ML-r²SCAN predicts that the v_{Te}^× defect in tetragonal KCu2Te2 [No. 139] (Te-rich) has an energy of formation of 1.61 eV.

ML-r²SCAN gives the v_{S}^× defect in monoclinic dialuminum trisulfide [No. 11] (S-rich) an energy of formation of 3.01 eV.

ML-r²SCAN gives the v_{O}^× defect in monoclinic USb2O6 [No. 12] (O-rich) an energy of formation of 3.56 eV.

ML-r²SCAN gives the v_{O}^× defect in monoclinic Ta3NpO4(PO4)4 [No. 4] (O-rich) an energy of formation of 3.28 eV.

ML-r²SCAN gives a neutral O vacancy in Ba3P2O7 [I4/mmm] (O-rich) an energy of formation of 4.68 eV.

ML-r²SCAN predicts that the v_{O}^× defect in orthorhombic SrLa3O4Se3 [No. 38] (O-rich) has an energy of formation of 4.53 eV.

ML-r²SCAN predicts that the v_{N}^× defect in hexagonal Zn9Sc2N8 [No. 194] (N-rich) has an energy of formation of 0.27 eV.

ML-r2SCAN+rVV10 gives the v_{S}^× defect in orthorhombic TlPSeS2 [No. 71] (S-rich) an energy of formation of 1.09 eV.

ML-r²SCAN gives the Va_{O}^× defect in monoclinic Ca3V4ZnP2O19 [No. 4] (O-rich) an energy of formation of 2.70 eV.

ML-r²SCAN gives the v_{Ta}^× defect in trigonal Sr3Ga3Ge2TaO14 [No. 150] (Ta-rich) an energy of formation of 16.17 eV.

ML-r2SCAN+rVV10 predicts that a neutral S vacancy in Ir2S2O9 [C2] (S-rich) has an energy of formation of 4.53 eV.

ML-r²SCAN gives the v_{Ir}^× defect in tetragonal SrIr2Sb2 [No. 139] (Ir-rich) an energy of formation of -0.25 eV.

ML-r2SCAN+rVV10 predicts that the v_{Te}^× defect in monoclinic K11Bi4Te5 [No. 9] (Te-rich) has an energy of formation of 2.64 eV.

ML-r²SCAN gives the v_{Dy}^× defect in orthorhombic DyRhBeB [No. 19] (Dy-rich) an energy of formation of 3.95 eV.

ML-r²SCAN gives the v_{Ti}^× defect in orthorhombic ScTiAu6 [No. 25] (Ti-rich) an energy of formation of 2.11 eV.

ML-r²SCAN predicts that the v_{O}^× defect in monoclinic In2GeO2 [No. 12] (O-rich) has an energy of formation of 3.72 eV.